Surrogate-model predictions

ML-estimated HSE06 run on wurtzite GaN, nearest-neighbour configuration of a single N atom replacing Ga and a single Al atom replacing Ga (remark: shallow levels aren't counted) finished: 0/-1 level relative to the VBM = 2.66 eV